crystal	theory	remark	work of separation [J m-2]
Pnma MoGe2(100) on Fm-3m Cu(110), lattice match 4	ML-r2SCAN+rVV10	this method failed a lab check	2.97